Learned estimates of DFT results for materials that may not exist (not first-principles results):

| formula | symmetry | case | theory | remark | result |
|---|---|---|---|---|---|
| O4Rb2W | C2/m | N on the O site | ML-HSE06 | further charges may be stable | ε(0/-1) − E_v 3.07 eV |
| O5V3 | C2/c | - | ML-r²SCAN+U | - | shear elastic modulus 92 GPa |
| GaSb/Si0.65625Ge0.25Sn0.09375 interface on In0.375Ga0.625As(001) | - | - | ML-HSE06 with spin–orbit coupling | this method failed a lab check | CBM of the second layer relative to the first layer -0.64 eV |
| amorphous ZrHfLaOx (Zr:Hf:La = 52:33:15) | - | - | ML-r²SCAN with HSE06's shift | a learned potential made the glass; this method failed a lab check | predicted E_g (Tauc) 5.22 eV |
| ordered RbTe0.5Se0.5 | Pmmn | - | ML-r²SCAN+rVV10 | - | predicted band gap 1.09 eV |
| Y2CuAl3 | P-3 | - | ML-r2SCAN | - | Drude plasma frequency 3.16 eV |
| P-4m2 CdZnTe2(100) [zincblende (110)]/P-4m2 InGaP2(100) [zincblende (110)] | - | - | ML-r²SCAN+rVV10 with HSE06 band edges | - | VBM of the film relative to the substrate 0.10 eV |
| MnO48Pb16Zr15 | P1 | - | ML-r2SCAN | - | hole mass 10.0 m_e |
| H3O3PSnZr | P21/c | - | ML-r²SCAN+rVV10 | - | ΔE_f -1.60 eV atom⁻¹ |
| AgGeKS3 | I4mm | - | ML-r²SCAN+rVV10 | - | ΔE_f -0.68 eV atom⁻¹ |
| Cu2Ge2O | Imma | (1 1 2) facet | ML-r2SCAN | - | work function Φ 4.70 eV |
| Hf | P63/mmc | Ba in dilute solid solution | ML-r2SCAN | - | solution energy E_sol (elemental solute reference) 3.07 eV |